crystal  symmetry  case  functional  heat of solution from its element [eV]
cubic tungsten (W)  No. 223  isolated Ge solute atom  ML-DFT (r2SCAN)  0.83